Surrogate-model predictions

Compound	Theory	Remark	Interfacial work of separation [J/m^2]
Pt3Sn(111) on C(001) (diamond structure)	ML-estimated r²SCAN+rVV10	this method failed its lab check	3.09